ML estimates for materials that may not exist

We ran ML-r2SCAN+rVV10 with HSE06 band edges on the cubic BP (100)/tetragonal Cu2HgSiTe4 (110) heterojunction and found that its valence offset (film less substrate) is -0.39 eV. We ran ML-r2SCAN+rVV10 with HSE06 band edges on Fm-3m BaS(100) on Fd-3m Ge(111) and found that its valence offset (film less substrate) is -2.40 eV. We ran ML-r2SCAN+rVV10 with HSE06 band edges on Fm-3m HgF2(100) on I-42d CuAlS2(110) and found that its valence offset (film less substrate) is -1.57 eV. We ran ML-r2SCAN+rVV10 with HSE06 band edges on P-4m2 AlInP2(100) [zincblende (110)] on P-3m1 CaMg2N2(0001) and found that its valence offset (film less substrate) is -0.02 eV. When Fm-3m SrS(100) on P4/nmm AgLaOS(001), fit 2 is calculated with ML-r2SCAN+rVV10 with HSE06 band edges, the valence offset (film less substrate) is -1.09 eV. When I41/a HfGeO4(001) on I4/mmm Bi2O2Se(101) is calculated with ML-r2SCAN+rVV10 with HSE06 band edges, the valence offset (film less substrate) is -3.76 eV. When the rhombohedral SrCN2 (01-12)/SiO2 (101) [P41212] heterojunction is calculated with ML-r2SCAN+rVV10 with HSE06 band edges, the valence offset (film less substrate) is 2.77 eV. We ran ML-r2SCAN+rVV10 with HSE06 band edges on Pn-3m Ag2O(100) on R-3m KNdTe2(10-14) (remark: 4f levels left out) and found that its valence offset (film less substrate) is -0.65 eV. We ran ML-r2SCAN+rVV10 with HSE06 band edges on I-42m Cu2CdGeTe4(110) on Fm-3m Rb2Se(110), fit 2 and found that its valence offset (film less substrate) is 0.82 eV. When the orthorhombic AlGaN2 (100) [wurtzite (11-20)]/tetragonal BaCu2O2 (112) heterojunction is calculated with ML-r2SCAN+rVV10 with HSE06 band edges, the valence offset (film less substrate) is -0.33 eV. We ran ML-r2SCAN+rVV10 with HSE06 band edges on P63mc CdSe(10-10) on F-43m LiZnN(110) and found that its valence offset (film less substrate) is -0.65 eV. When the hexagonal MoTe2 (0001)/cubic ZnGa2O4 (100) heterojunction, coincidence cell 2 is calculated with ML-r2SCAN+rVV10 with HSE06 band edges, the valence offset (film less substrate) is 3.39 eV.